At the ML-r2SCAN+rVV10 level, Ag1 In1 Mg2 S4 (space group Cm, no. 8) shows an electron effective mass of 0.243 m0. According to ML-r2SCAN+rVV10, amorphous Al65Te24Zr11 oxide (remark: a learned potential made the glass) has a formation energy E_f of -2.70 eV atom⁻¹. According to ML-r2SCAN+rVV10, F8 Ge26 H10 (space group P-1, no. 2) has an effective mass (holes) of 0.50 m0. According to ML-DFT-r2SCAN, Ga1 In1 Li1 N4 Nb1 (space group P2/m, no. 10) has a predicted band gap of 1.11 eV. According to ML-DFT-r2SCAN, Pd1 Rh3 Sc2 Sn4 (space group P-4m2, no. 115) has a modulus of rigidity of 21.4 GPa. At the ML-DFT-r2SCAN level, Mg1 O6 Sb1 V1 (space group P4_2nm, no. 102) shows an electron effective mass of 1.58 m0. According to ML-DFT-r2SCAN, B5 Lu1 Os1 W4 (space group P4/mmm, no. 123) has a predicted band gap of 0.00 eV. According to ML-r2SCAN+U+rVV10, B6 Mn1 O12 Ra2 (space group R-3, no. 148) has a formation energy per atom of -2.80 eV atom⁻¹. At the ML-DFT-r2SCAN level, Ba1 Pd2 Si1 (space group Cmcm, no. 63) shows a formation energy per atom of -0.75 eV atom⁻¹. According to ML-DFT-r2SCAN, Li2Ni5H3 (space group I4/mmm) has a predicted band gap of 0.00 eV. According to ML-DFT-r2SCAN, TaW2 (space group Fmmm) has an ωp of 6.96 eV. According to ML-HSE06+SOC, the Ge–In0.5Al0.1875Ga0.3125P heterointerface on GaAs(001) (remark: this method failed a lab check) has an electron barrier from Ge into In0.5Al0.1875Ga0.3125P of 0.28 eV. At the ML-DFT-r2SCAN level, an amorphous SiO2–HfO2 dielectric stack incorporating a layer of Ga–Nb–O with cation fractions of 50% Ga and 50% Nb (remark: a learned potential made the glass; this method failed a lab check; the HfO2 is largely crystalline) shows a threshold voltage shift ΔVth of 0.001 V. At the ML-r2SCAN+rVV10 with HSE06 band edges level, the PrOCl(001)/SnO2(100) interface (remark: 4f levels left out) shows a hole barrier from PrOCl into SnO2 of 0.89 eV. At the ML-DFT-HSE06 level, Cl6 Fe1 Hf1 (space group C2/c, no. 15) shows an ε∞ of 3.25. According to ML-DFT-HSE06, IrSc7H12 (space group R-3) has a predicted band gap of 0.00 eV.